Estimates, from a fitted model

# ML-estimated band gap [electron volts]; ML-estimated highest phonon frequency [wavenumbers]
Cu$_{2}$ZnSn$_{0.7}$Si$_{0.3}$S$_{4}$: 1.77 470
BiTe$_{2}$: 0.16 140
Ca$_{0.79}$La$_{2.21}$Te$_{4}$: 1.05 180
V0.3Al0.7AgO: 1.19 650
Rb$_{4}$Mo$_{5}$O$_{17}$: 3.65 990
MnTa$_{3}$O$_{6}$: 0.72 710
SrHoCuS$_{3}$ (Pnma): 2.49 290
Y2HgSe4 (Fd-3m): 1.28 230
Mg$_{2}$NiCuO$_{4}$ (Fm$\bar{3}$m): 1.99 600
NaGa$_{3}$S$_{5}$: 3.52 420
Zn0.16Cd0.84S (F-43m): 2.57 310
Sm$_{1.93}$Bi$_{0.07}$Ir$_{2}$O$_{7}$: 0.19 660
In$_{2}$SeS$_{2}$: 1.98 340
YAg3Te3: 0.63 170
SrK$_{2}$Nb$_{2}$O$_{7}$ (I4/mmm): 3.37 800
Na$_{0.2}$Zn$_{0.8}$Ge$_{0.8}$B$_{1.2}$N$_{3}$: 3.85 1200